Properties predicted by machine learning (not calculations):

VCl₃ (2L)
functional: ML-r²SCAN+rVV10
remark: this method failed a lab check
interlayer separation energy: 0.199 J/m2

a-TiSiOxNy (Ti:Si = 78:22, O:N = 77:23)
functional: ML-r2SCAN
remark: a learned potential made the glass
estimated E_gap (incl. tail states): 2.08 eV

Be₄Y₃LuGe₄ in No. 42
functional: ML-r2SCAN
electrical resistivity at 300 K: 24.4 μΩ·cm

BaMo3O10 in P21/c, Y on Ba's site
functional: ML-r²SCAN with HSE06 band edges
remark: further charges may be stable
(0/+1) charge transition level above the VBM: 3.23 eV

TiCrSr₄S₈ in No. 26
functional: ML-r2SCAN
bulk modulus B0: 44.8 GPa

barium hexafluorohafnate (BaHfF₆) in No. 225
functional: ML-r2SCAN
electron effective mass: 0.61 m0

Si₁₋ₓGeₓ (x = 0.15625)/Ge interface grown on AlP(110)
functional: ML-HSE06 with spin–orbit coupling
remark: this method failed a lab check
conduction band offset ΔEc (positive if lower in the first layer): 0.13 eV

VSe₂/ML GeS
functional: ML-r²SCAN+rVV10 with HSE06 band edges
remark: this method failed a lab check
barrier height ΦBn: 1.90 eV

ZnAu₁₄Ga in No. 123
functional: ML-r2SCAN
E_form: -0.05 eV per atom

ScZr₃MgHf₂N₅ in No. 1
functional: ML-r2SCAN
estimated electronic band gap: 0.00 eV

Ca18SbSe9N15 in R-3c
functional: ML-r²SCAN+rVV10
estimated electronic band gap: 1.47 eV

Zn (0001)/ML ZrSe₂
functional: ML-r²SCAN+rVV10
work per unit area to rigidly separate the interface: 0.56 J/m2

Lu₃Na₃SeS₈ in No. 1
functional: ML-r2SCAN
mh*: 1.61 m0

CuInSe₂ (110) with a ZnAl₂O₄ (100) overlayer, coincidence cell 2
functional: ML-r²SCAN+rVV10
remark: this method failed a lab check
work of interfacial separation: 1.42 J/m2

PdS (001) with a Bi₂Al₄O₉ (001) overlayer
functional: ML-r²SCAN+rVV10
remark: this method failed a lab check
work of interfacial separation: 0.62 J/m2

BaFCl in P4/nmm
functional: ML-r2SCAN
remark: without LO-TO splitting
top zone-centre optical mode: 276 1/cm